Estimates for ideal, clean interfaces

estimated r²SCAN+rVV10 predicts that P63/mmc Zn(0001) on R-3m RbTmO2(10-11) (remark: this method failed a lab check: work of separation) has a work of separation (WoS) of 0.42 J m⁻².

estimated r²SCAN+rVV10 gives Fm-3m TiC(100) on Cmcm BaPd(111) a work of separation (WoS) of 1.53 J m⁻².

estimated r²SCAN+rVV10 gives Pm-3m LaSn3(100) on Ibam Na3AgO2(001) (remark: this method failed a lab check: work of separation) a work of separation (WoS) of 0.91 J m⁻².

estimated r²SCAN+rVV10 predicts that orthorhombic Mo2C (111) covered by cubic Mo3Si (100) has a work of separation (WoS) of 4.55 J m⁻².